Machine-learning estimates, not calculations

Calculations on the Ti2O(01-11) [P-3m1]/MoC(10-10) [P-6m2] interface with ML-r²SCAN+rVV10 yield an ideal work of separation (W_sep) of 5.29 J m⁻².
Calculations on Nb(110) on TiSi-ended Ti5Si3(10−11) (Mn5Si3 structure) with ML-r²SCAN+rVV10 (remark: this method has passed no lab check, and failed one on pairs that react) yield a separation work of 3.67 J m⁻².
Calculations on the MoSi2(101) [I4/mmm]/Bi2Te3(0001) [R-3m] interface with ML-r²SCAN+rVV10 (remark: this method failed a lab check: work of separation) yield an ideal work of separation (W_sep) of 0.59 J m⁻².
Calculations on Pd(111) on a NbB(010) (CrB type) substrate with ML-r²SCAN+rVV10 (remark: this method has passed no lab check, and failed one on pairs that react) yield a separation work of 4.94 J m⁻².
With ML-r²SCAN+rVV10, we obtain for the LaCuOSe(102) [P4/nmm]/BaSnO3(100) [Pm-3m] interface an ideal work of separation (W_sep) of 1.6 J m⁻².
Calculations on I4/mcm TiSb2(101) on Fm-3m Li3Sb(110) with ML-r²SCAN+rVV10 (remark: this method failed a lab check: work of separation) yield an ideal work of separation (W_sep) of 1.06 J m⁻².
Calculations on Os(0001) on a GaPO4(01−12) (berlinite type) substrate with ML-r²SCAN+rVV10 (remark: this method failed a lab check: a work of adhesion's change between two substrates) yield a separation work of 1.31 J m⁻².
Calculations on the Pd(100) [Fm-3m]/CoGa(110) [Pm-3m] interface with ML-r²SCAN+rVV10 yield an ideal work of separation (W_sep) of 3.93 J m⁻².
With ML-r²SCAN+rVV10, we obtain for the Pt2Te3(0001) [R-3m]/SrZn2P2(0001) [P-3m1] interface (remark: this method failed a lab check: work of separation) an ideal work of separation (W_sep) of 0.74 J m⁻².
Calculations on Fm-3m La(100) on I4/m Ti5Te4(110) with ML-r²SCAN+rVV10 yield an ideal work of separation (W_sep) of 1.63 J m⁻².
Calculations on the PtSe2(0001) [P-3m1]/Pd2B(010) [Pnnm] interface with ML-r²SCAN+rVV10 yield an ideal work of separation (W_sep) of 1.17 J m⁻².
With ML-r²SCAN+rVV10, we obtain for the TiTe2(0001) [P-3m1]/Zr3AlN(021) [Cmcm] interface an ideal work of separation (W_sep) of 1.64 J m⁻².
Calculations on the YSi2(001) [I41/amd]/ZrIr3(100) [Pm-3m] interface with ML-r²SCAN+rVV10 yield an ideal work of separation (W_sep) of 6.81 J m⁻².
Calculations on the BN(100) [F-43m]/RuIn3(001) [P42/mnm] interface with ML-r²SCAN+rVV10 yield an ideal work of separation (W_sep) of 1.46 J m⁻².
With ML-r²SCAN+rVV10, we obtain for Pm-3n V3Sb(100) on F-43m AlP(100) (remark: this method failed a lab check: work of separation) an ideal work of separation (W_sep) of 2.96 J m⁻².
With ML-r²SCAN+rVV10, we obtain for the ZrTe5(010) [Cmcm]/Nd2O2Se(0001) [P-3m1] interface (remark: this method failed a lab check: work of separation) an ideal work of separation (W_sep) of 0.4 J m⁻².